# Neural-network predictions for possibly hypothetical materials

Pr3Hg11 intermetallic [Immm] by ML-r²SCAN => shear elastic modulus 14 GPa
Sr2V3HP6O22 [P-1] by ML-r2SCAN+U => shear elastic modulus 48 GPa
SmNi4Sn2 intermetallic [P4/m] by ML-r²SCAN => shear elastic modulus 36 GPa
La6H12CaO14P2 [P-1] by ML-r2SCAN+rVV10 => shear elastic modulus 32 GPa